Neural-network predictions for possibly hypothetical materials:

Sn3O2F2 (space group P21/m)
functional: ML-DFT (r2SCAN)
estimated band gap: 2.02 eV